Estimated by a model fitted to DFT

Crystal; Space group; Case; Functional; Result
α-quartz germania; P3_121, trigonal; pair made of vanadium at an interstitial site and a N dopant on an O site; estimated DFT-HSE06; E_bind for neutral defects (positive = bound) 2.96 eV
ferroelectric orthorhombic HfO2; -; nearest-neighbor pair of interstitial Co and Zr at a Hf site; estimated HSE06; association energy for Zr_Hf(-1) + Co_i(-1) → Zr_Hf–Co_i(-2) 0.26 eV
c-In2O3; -; extra O atom between lattice sites as a nearest neighbour of Ca on the In sublattice; ML-HSE06; binding energy with the Fermi level at the conduction band's bottom 0.19 eV
InGaZnO4; P2/m; Hf_In-Ga_i complex, an ordered alloy; estimated HSE06; binding energy (positive if they attract) (Hf_In(+1) + Ga_i(+3) → Hf_In–Ga_i(+4)) -0.76 eV
3C-SiC; -; nearest-neighbor pair of Mo substituting for C and Lu in place of one Si atom; ML-HSE06; energy gain upon Lu_Si(-1) + Mo_C(+2) → Lu_Si–Mo_C(+1) 1.72 eV
wurtzite GaN; P63mc; complex of Mg at a Ga site and interstitial K; ML-predicted HSE06; binding energy for E_F pinned at mid-gap 0.67 eV
cubic BAs; -; Ti on B's site next to interstitial As; surrogate HSE06; binding energy (positive if they attract) (Ti_B(+1) + As_i(0) → Ti_B–As_i(+1)) 0.58 eV
zinc-blende GaP; F-43m; Mg atom occupying a Ga site paired with Nb substituting for Ga; ML-HSE06; binding energy for all-neutral constituents 1.53 eV
silicon; -; Zn_Si-Na_i pair; ML-estimated HSE06; neutral-state association energy 1.58 eV
zircon, ZrSiO4; -; first-neighbour pair formed by an interstitial Zr atom and an empty O lattice site; surrogate HSE06; binding energy for E_F pinned at the valence band's top -4.89 eV
2H-WSe2; P63/mmc; complex of carbon substituting for selenium and an extra, interstitial carbon atom; ML-estimated HSE06; complex binding energy with E_F at the conduction band's bottom 2.83 eV
zinc-blende GaAs; -; Hf on Ga's site next to Y on Ga's site; ML-predicted HSE06; E_B (neutral) 0.02 eV
β-Ga2O3; -; Lu at a site normally held by Ga next to Zn substituting for Ga; ML-estimated HSE06; binding energy of the neutral pair 0.09 eV
hexagonal La2O3; P-3m1; nearest-neighbor pair of a Ni interstitial and a V_La vacancy; estimated HSE06; energy gain upon v_La(-3) + Ni_i(+1) → v_La–Ni_i(-2) 1.85 eV
tetragonal SrTiO3; -; Zn in place of one Ti atom beside S at an O site; surrogate HSE06; binding energy with pair and constituents neutral 2.26 eV
monoclinic ZrO2; P21/c; Ta_Zr-Na_i complex; ML-predicted HSE06; binding energy (positive if they attract) (Ta_Zr(0) + Na_i(-1) → Ta_Zr–Na_i(-1)) 0.32 eV
α-quartz SiO2; P3221; first-neighbour pair formed by one Y atom in place of a host Si atom and Na at an interstitial site; ML-predicted HSE06; neutral complex dissociation energy 6.87 eV
diamond-cubic Ge; Fd-3m; B on the Ge sublattice next to Zn occupying one Ge site; ML-estimated HSE06; binding energy for E_F pinned at the valence band's top -0.6 eV
HfZrO4; Pc; Li occupying one Zr site in the first coordination shell of Mg occupying one Hf site, an ordered alloy; surrogate HSE06; binding energy (positive if they attract) (Li_Zr(0) + Mg_Hf(0) → Li_Zr–Mg_Hf(0)) 1.53 eV
β-Si3N4; -; Cd_Si-Sc_Si pair; ML-HSE06; binding energy for E_F pinned at the conduction band's bottom -1.19 eV
α-Al2O3; R-3c; complex of boron replacing an aluminum atom and phosphorus in place of one oxygen atom; ML-estimated HSE06; pair binding energy (B_Al(-2) + P_O(-1) → B_Al–P_O(-3)) 0.74 eV
zinc-blende SiGe; F-43m; complex of substitutional Sc on the Si site and a single Sb atom replacing Si at nearest-neighbour separation, an ordered alloy; estimated HSE06; binding energy (positive if they attract) (Sb_Si(+1) + Sc_Si(-1) → Sb_Si–Sc_Si(0)) 0.22 eV
alpha-SnO; -; 1NN complex of S occupying one O site with interstitial Co; ML-predicted HSE06; reaction energy gain for S_O(0) + Co_i(+2) → S_O–Co_i(+2) 0.08 eV
sphalerite ZnSe; -; nearest-neighbor pair of a H atom at an interstitial site and an O_Se substitution; ML-predicted HSE06; equilibrium binding energy at the valence band's top 0.92 eV
zinc-blende InP; -; P on In's site next to interstitial Co; surrogate HSE06; binding energy for E_F pinned at the valence band's top -0.87 eV
h-BN; P63/mmc; complex of substitutional W on the B site and the O_N substitutional defect at nearest-neighbour separation; ML-predicted HSE06; binding energy (positive if they attract) (O_N(+1) + W_B(-1) → O_N–W_B(0)) 3.13 eV
wurtzite AlN; -; Sn_Al-K_i pair; estimated HSE06; complex binding energy with E_F at the valence band's top -0.49 eV
zinc-blende GaSb; -; Ag_Ga-Ta_Ga complex; ML-predicted HSE06; pair binding energy at total charge 0 0.13 eV
wurtzite ZnO; P63mc; Hf substituting for Zn and a single Ba atom replacing Zn on neighbouring sites; ML-HSE06; binding energy for all-neutral constituents 0.13 eV
diamond (C); -; Au at a C site paired with Si substituting for C; ML-estimated HSE06; energy released by the reaction Au_C(+1) + Si_C(0) → Au_C–Si_C(+1) 1.3 eV
rhombohedral LaAlO3; -; I in place of one O atom beside C at an O site; ML-HSE06; binding energy associated with C_O(-2) + I_O(+1) → C_O–I_O(-1) 0.85 eV
anatase TiO2; -; Li_Ti-Sn_Ti complex; ML-predicted HSE06; binding energy (attraction positive) for Li_Ti(-1) + Sn_Ti(0) → Li_Ti–Sn_Ti(-1) 0.12 eV